Estimated by a model fitted to DFT

1. monoclinic hafnium(IV) oxide, Nb on the Hf site neighboring the C interstitial: ML-HSE06 (remark: shallow levels aren't counted) transition level above valence band (-3/-4) 5.6 eV